Machine-learning estimates, not calculations

[surrogate HSE06] α-Al2O3, one Ti atom in place of a host Al atom adjacent to interstitial Li (remark: shallow levels aren't counted): transition level above valence band (0/-2) = 7.86 eV
[estimated HSE06] 4H-SiC [P63mc], nearest-neighbour pair of the Ga-on-Si substitution and Ga substituting for C (remark: shallow levels aren't counted): transition level above valence band (-1/-2) = 2.2 eV
[ML-predicted HSE06] HfSiO4 [I41/amd], nearest-neighbor pair of silicon on the hafnium site and iron on the silicon site (remark: shallow levels aren't counted): thermodynamic +2/+1 level above the valence band = 0.54 eV
[estimated HSE06] Hf0.5Zr0.5O2 in hafnia's polar orthorhombic form, with Hf and Zr in alternate (001) planes, first-neighbour pair formed by one Al atom in place of a host Hf atom and the Zr monovacancy (remark: shallow levels aren't counted): location of ε(-1/-3) above the valence band edge = 1.87 eV
[ML-HSE06] rutile TiO2 [P42/mnm], Mg occupying one Ti site and Ge at a site normally held by Ti side by side (remark: shallow levels aren't counted): energy of the 0/-2 transition above the valence band top = 0.5 eV
[ML-estimated HSE06] wurtzite GaN, Sr_Ga-W_Ga complex (remark: shallow levels aren't counted): ε(+2/+1) above the valence band maximum = 1.72 eV
[ML-predicted HSE06] hexagonal La2O3 [P-3m1], carbon interstitial beside a magnesium atom occupying a lanthanum site (remark: shallow levels aren't counted): +3/+1 thermodynamic level (from VBM) = 3.04 eV
[ML-estimated HSE06] baddeleyite-type HfO2, Cd on Hf's site next to P on O's site (remark: shallow levels aren't counted): transition level for +5/+3 relative to the VBM = 1.07 eV
[estimated HSE06] diamond, Mg substituting for C beside Fe substituting for C (remark: shallow levels aren't counted): thermodynamic charge transition level (-1/-2) from the valence band = 5.16 eV
[ML-HSE06] rutile GeO2, nearest-neighbour configuration of the N interstitial and substitutional Sc on the Ge site (remark: shallow levels aren't counted): 0/-1 charge-state transition energy above the VBM = 2.4 eV
[ML-HSE06] cubic ZnSe, B on Zn's site next to Nb on Zn's site (remark: shallow levels aren't counted): ε(+2/+1) referenced to the valence band edge = 1.57 eV
[ML-HSE06] c-Si, F_i-Na_i complex (remark: shallow levels aren't counted): transition level above valence band (+2/0) = 0.32 eV
[surrogate HSE06] monoclinic ZrO2 [P21/c], Na on Zr's site next to W on Zr's site (remark: shallow levels aren't counted): E(+2/+1) − E_VBM = 0.2 eV
[ML-estimated HSE06] wurtzite AlN, nearest-neighbour pair of As occupying one N site and Li at an interstitial site (remark: shallow levels aren't counted): transition level above valence band (+4/+3) = 0.08 eV
[ML-HSE06] α-quartz SiO2, nearest-neighbor pair of a Lu atom occupying a Si site and Al on the Si site (remark: shallow levels aren't counted): location of ε(-1/-2) above the valence band edge = 3.64 eV
[ML-estimated HSE06] zinc-blende InP, Ta on In's site next to interstitial Cl (remark: shallow levels aren't counted): energy of the +1/0 transition above the valence band top = 1.11 eV